Output of a DFT surrogate for possibly hypothetical materials (not first-principles results)

Co2Sb3(11-23) slab [No. 148] by ML-r2SCAN → work function φ 4.6 eV
Sr2SnSe4 [No. 40] by ML-HSE06 → estimated E_g 2.8 eV
Ti2I2BrCl [No. 31] by ML-r2SCAN+U+rVV10 → effective mass of a hole (m*_h) 9 m0
Zr7Ta2V2B4C2 [No. 5] by ML-PBEsol with spin–orbit coupling → room-temperature resistivity 73 uOhm cm
CeYTa2Br2O7 [P4mm] by ML-r2SCAN and r2SCAN+rVV10 → optical dielectric constant 4.4
amorphous Zn35Sb27Se38 by ML-r2SCAN with HSE06's shift (remark: a learned potential made the glass; this method failed a lab check) → estimated band gap energy by the Tauc method 1.0 eV
amorphous SnO2–Ga2O3–Al2O3 (75.8 mol% SnO2, 14.9 mol% Ga2O3, 9.3 mol% Al2O3) by ML-r2SCAN+rVV10 (remark: a learned potential made the glass) → modulus of elasticity 136 GPa
SrLa2H4O2 [No. 139] by ML-r2SCAN → rigidity modulus 41 GPa